{"compound": "AlNO₈SiY₄", "space_group": "C2/c, #15", "method": "ML-r²SCAN, quasi-harmonic to first order", "mean linear thermal expansion coefficient at 300 K from r2SCAN [10⁻⁶/K]": 8.3}
{"compound": "SiAs2Se4", "space_group": "Cm", "method": "ML-r²SCAN+rVV10", "remark": "without LO-TO splitting", "highest-frequency Γ mode without LO–TO splitting [1/cm]": 396}
{"compound": "amorphous 69In₂O₃·23SiO₂·8Y₂O₃", "method": "ML-r²SCAN with HSE06's shift", "remark": "a learned potential made the glass; this method failed a lab check", "estimated Tauc optical gap [eV]": 2.61}
{"compound": "VRhIr6", "space_group": "P4/mmm", "system": "(001) surface", "method": "ML-r2SCAN", "E_vac − EF [eV]": 4.92}